Surrogate-model predictions

- interface between Mo(110) and Si-terminated W5Si3-structured Mo<sub>5</sub>Si<sub>3</sub>(110): ML-r2SCAN+rVV10 (remark: this method has passed no lab check, and failed one on pairs that react) interfacial work of separation 4.17 J/m2
- monoclinic TaSb<sub>2</sub>(10-1)/tetragonal CdAs<sub>2</sub>(110) interface: ML-r2SCAN+rVV10 (remark: this method failed a lab check: work of separation) interfacial work of separation 0.89 J/m2
- monoclinic Ni<sub>3</sub>Sn<sub>4</sub>(20-1)/tetragonal CoPt(101) interface: ML-r2SCAN+rVV10 interfacial work of separation 2.88 J/m2
- rhombohedral RbIO<sub>3</sub>(11-20)/tetragonal CaZnF<sub>4</sub>(112) interface: ML-r2SCAN+rVV10 interfacial work of separation 0.73 J/m2
- R-3 NaBiO3(0001) on R-3 La4Ti3O12(01-12): ML-r2SCAN+rVV10 interfacial work of separation 1.41 J/m2
- orthorhombic PtSi(011)/tetragonal VNi<sub>3</sub>(001) interface: ML-r2SCAN+rVV10 interfacial work of separation 3.75 J/m2
- R-3 MgPdF6(01-12) on Fm-3m KI(110): ML-r2SCAN+rVV10 interfacial work of separation 0.47 J/m2
- hexagonal CuI(10-10)/rhombohedral BaNiF<sub>6</sub>(11-20) interface: ML-r2SCAN+rVV10 interfacial work of separation 0.59 J/m2
- cubic CaO(100)/cubic Mg<sub>3</sub>NF<sub>3</sub>(100) interface: ML-r2SCAN+rVV10 interfacial work of separation 0.66 J/m2
- Im-3m Na(100) on P21/m Pt6Si5(001): ML-r2SCAN+rVV10 interfacial work of separation 1.79 J/m2
- orthorhombic CoB(001)/trigonal Ta<sub>2</sub>N(0001) interface: ML-r2SCAN+rVV10 interfacial work of separation 6.89 J/m2
- tetragonal TaP(103)/rhombohedral PdCoO<sub>2</sub>(01-12) interface: ML-r2SCAN+rVV10 interfacial work of separation 1.74 J/m2